Predictions of a model fitted to DFT (not simulated directly).

Within ML-r2SCAN with HSE06 band edges, substitutional O on the N site in orthorhombic Mg<sub>2</sub>SnGeN<sub>4</sub> (space group Pmn2<sub>1</sub>) (remark: further charges may be stable) is found to have a (+/0) charge transition level above the VBM of 2.69 eV. Within ML-r2SCAN+rVV10 with HSE06 band edges, a S-on-K antisite defect in monoclinic K<sub>5</sub>PaGa<sub>2</sub>Cu<sub>3</sub>S<sub>9</sub> (space group Cm) (remark: further charges may be stable) is found to have a (+/0) charge transition level above the VBM of 0.39 eV.